Machine-learning estimates, not calculations

Calculations on a F atom occupying an O lattice site paired with a K atom occupying a Hf lattice site in baddeleyite-type HfO<sub>2</sub> with surrogate DFT-HSE06 (remark: shallow levels aren't counted) yield a (+/2+) level relative to the valence band maximum of 0.61 eV.

Calculations on a Cu atom occupying a Zr lattice site paired with a W atom occupying a Zr lattice site in monoclinic ZrO<sub>2</sub> in P2<sub>1</sub>/c, no. 14 with ML-DFT-HSE06 yield a pair binding energy (n-type limit, E<sub>F</sub> = E<sub>c</sub>, energy released on pairing) of -0.15 eV.

Calculations on antisite C on the Si sublattice paired with Cu at an interstitial site in 4H-SiC in P6<sub>3</sub>mc, no. 186 with ML-estimated DFT-HSE06 yield a pair binding energy (E<sub>F</sub> = E<sub>v</sub> + E<sub>g</sub>/2, energy released on pairing) of 0.79 eV.

Calculations on vacancy-assisted diffusion of substitutional In on Si sites in Si (+1 charge state) with ML-estimated DFT-r2SCAN yield a migration barrier of 2.1 eV.